Machine-learning estimates, not calculations

At the ML-predicted r2SCAN+rVV10 level, hexagonal ScB2 (11-20) on top of tetragonal BaO2 (001) (remark: this method failed a lab check: work of separation) shows an interfacial work of separation of 2.4 J/m^2. At the ML-predicted r2SCAN+rVV10 level, trigonal Ni2In3 (0001) on top of cubic Si (111) (remark: this method failed a lab check: work of separation) shows an interfacial work of separation of 2.3 J/m^2. According to ML-predicted r2SCAN+rVV10, tetragonal MoO2 (100) on top of B2 NdCd (100) has an interfacial work of separation of 3.4 J/m^2. At the ML-predicted r2SCAN+rVV10 level, F-43m TiCoSb(110) on P63/mmc WS2(0001) shows an interfacial work of separation of 0.6 J/m^2. At the ML-predicted r2SCAN+rVV10 level, P42/mnm RuO2(110) on P63/mmc PtSn(10-11) shows an interfacial work of separation of 2 J/m^2. At the ML-predicted r2SCAN+rVV10 level, cubic SrPd2 (110) on top of cubic antiperovskite Na3OCl (110) (remark: this method failed a lab check: work of separation) shows an interfacial work of separation of 0.9 J/m^2. At the ML-predicted r2SCAN+rVV10 level, cubic RbBr (100) on top of marcasite-type OsSb2 (101) shows an interfacial work of separation of 0.4 J/m^2. According to ML-predicted r2SCAN+rVV10, cubic Si (100) on top of monoclinic Gd3BiO3 (100) has an interfacial work of separation of 1.8 J/m^2. At the ML-predicted r2SCAN+rVV10 level, Pnma TiSi(001) on P6/mmm SrAg5(11-21) shows an interfacial work of separation of 1.9 J/m^2. At the ML-predicted r2SCAN+rVV10 level, orthorhombic Pd3B (010) on top of rhombohedral Sb2TeSe2 (0001) (remark: this method failed a lab check: work of separation) shows an interfacial work of separation of 1.3 J/m^2. According to ML-predicted r2SCAN+rVV10, Ccce AuSn4(010) on Fm-3m Rb2O(100) (remark: this method failed a lab check: work of separation) has an interfacial work of separation of 0.5 J/m^2. At the ML-predicted r2SCAN+rVV10 level, I41/amd Mo2N(101) on Cmcm YGe(010) shows an interfacial work of separation of 3.3 J/m^2. At the ML-predicted r2SCAN+rVV10 level, tetragonal MnGa (001) on top of trigonal CaMg2As2 (0001) (remark: this method failed a lab check: work of separation) shows an interfacial work of separation of 1.5 J/m^2. According to ML-predicted r2SCAN+rVV10, cubic ScSb (100) on top of hexagonal MoP (10-10) has an interfacial work of separation of 1.2 J/m^2. According to ML-predicted r2SCAN+rVV10, orthorhombic Ag3Sn (021) on top of fcc Cu (100) has an interfacial work of separation of 2.4 J/m^2. According to ML-predicted r2SCAN+rVV10, cubic YPt3 (100) on top of cubic ZnGa2O4 (100) (remark: this method failed a lab check: work of separation) has an interfacial work of separation of 2.5 J/m^2. At the ML-predicted r2SCAN+rVV10 level, rhombohedral RbHoS2 (0001) on top of trigonal BiPO4 (0001) shows an interfacial work of separation of 0.4 J/m^2. According to ML-predicted r2SCAN+rVV10, trigonal SiTe2 (0001) on top of tetragonal Ta2B (101) has an interfacial work of separation of 2.9 J/m^2. According to ML-predicted r2SCAN+rVV10, α-Ta (110) on top of hexagonal Zn (0001) has an interfacial work of separation of 3.1 J/m^2.